Estimates, from a fitted model

Columns: ML-estimated melting temperature [K]; ML-estimated highest phonon frequency [cm⁻¹]
YPrO3 2400, 599
Ga5Sm 960, 256
InW5 2500, 241
Ni8In9Gd26 1200, 173
CrPtS [Pnma] 1400, 391
Ni2ZnTe13O29 1000, 782
YbH3 1000, 1538
Cs1.76Rb0.24 310, 140
HgCs3Br5Cl4 600, 301
RbSmZnSe3 1400, 226
FeTeWO6 [P-421m, No. 113] 1100, 947
NiC2 1400, 1065
Co4YGe 1600, 300
AgCd2La 1100, 141
Sc3WF15 920, 736
SbBrO 660, 554
LuEu3As2IO7 1600, 663
Ca(SbO2)2 1100, 702
RuMg 1500, 310
YK3Cl6 980, 276
Ba(BH3)2Br2 670, 2451
PtZnO3 1400, 632
MgGeTe3 [P21/c, No. 14] 940, 299
CoTlAlTe4 920, 338